Output of a DFT surrogate for known or invented materials

Lu₃Si₅/AlP(110) stack; ML-r2SCAN meta-GGA; interfacial energy γ: 0.25 J/m²